According to ML-r2SCAN+rVV10, Ca3AlAs3 [Cmce] has an average electron effective mass of 0.54 m_0.

At the ML-r²SCAN level, BaCa2Au8Sn3 [C2/m] shows an incompressibility of 71 GPa.